These calculated values have been blurred a little, so none is exact

approximate HSE06 hybrid DFT predicts that a B_{Si}-Al_{Si} pair in zinc-blende SiC has a binding energy (positive if they attract) (Fermi level at mid-gap) of -0.52 eV. approximate HSE06 hybrid DFT predicts that Ca on Y's site next to Hf on Y's site in cubic Y2O3 in Ia-3 has a binding energy (positive if they attract) (Ca_Y(-1) + Hf_Y(0) → Ca_Y–Hf_Y(-1)) of -0.28 eV. approximate HSE06 hybrid DFT gives a C_{i}-Sn_{C} pair in C in Fd-3m (remark: Sn_C–C_i(-2) may not be converged) a binding energy (positive if they attract) (Sn_C(0) + C_i(-2) → Sn_C–C_i(-2)) of 3.52 eV. approximate HSE06 hybrid DFT gives La on Zr's site next to Y on Zr's site in ZrSiO4 in I41/amd (remark: a lower state of La_Zr–Y_Zr(+1) may be missing) a binding energy (positive if they attract) (La_Zr(+1) + Y_Zr(0) → La_Zr–Y_Zr(+1)) of 0.34 eV. approximate HSE06 hybrid DFT gives Li on Zn's site next to a vacancy of Se in zinc-blende ZnSe in F-43m a binding energy (positive if they attract) (between neutral defects) of 1.57 eV. approximate HSE06 hybrid DFT predicts that a V_{O}-Sn_{In} pair in InGaZnO4 in P2/m (an ordered alloy) has a binding energy (positive if they attract) (between neutral defects) of -0.11 eV. approximate HSE06 hybrid DFT gives an O_{i}-Cl_{O} pair in alpha-Al2O3 a binding energy (positive if they attract) (Cl_O(+1) + O_i(+1) → Cl_O–O_i(+2)) of 0.25 eV. approximate HSE06 hybrid DFT gives a V_{Zr}-Nb_{Zr} pair in monoclinic ZrO2 (remark: v_Zr can rearrange into a lower defect) a binding energy (positive if they attract) (Nb_Zr(+1) + v_Zr(-4) → Nb_Zr–v_Zr(-3)) of 0.92 eV. approximate HSE06 hybrid DFT predicts that a Si_{Al}-Be_{Al} pair in AlN has a binding energy (positive if they attract) (Fermi level at the valence band's top) of -0.01 eV. approximate HSE06 hybrid DFT gives a vacancy of As next to a vacancy of Ga in zinc-blende GaAs in F-43m (remark: v_As can rearrange into a lower defect; v_Ga can rearrange into a lower defect) a binding energy (positive if they attract) (v_As(+1) + v_Ga(-3) → v_As–v_Ga(-2)) of 1.35 eV. approximate HSE06 hybrid DFT gives a V_{Hf}-P_{Si} pair in hafnon (HfSiO4) (remark: P_Si–v_Hf(-5) may not be converged; P_Si–v_Hf can rearrange into a lower defect; v_Hf(-4) may not be converged) a binding energy (positive if they attract) (P_Si(-1) + v_Hf(-4) → P_Si–v_Hf(-5)) of 0.5 eV. approximate HSE06 hybrid DFT gives a V_{Zr}-W_{Hf} pair in HfZrO4 in Pc (an ordered alloy) (remark: v_Zr can rearrange into a lower defect; a level of W_Hf–v_Zr may be missing) a binding energy (positive if they attract) (W_Hf(+2) + v_Zr(-2) → W_Hf–v_Zr(0)) of 1.2 eV.